Approximate values from a learned model for known or invented materials (not first-principles results)

At the ML-r²SCAN level, tetragonal Ba₂PaGa₂O₃F₇ [P4/nmm] (remark: without LO-TO splitting) shows an ω_max(Γ) of 669 1/cm. According to ML-r2SCAN+rVV10, Rb4Zr3Te16 [C2/c] (remark: without LO-TO splitting) has an ω_max(Γ) of 218 1/cm.